# Values estimated by a neural network for materials that may not exist

Sn5Pt3Mg in C2/c, No. 15 by ML-r2SCAN => plasma frequency 4.99 eV
Al3Cu9Si in R32, No. 155 by ML-r2SCAN => plasma frequency 4.99 eV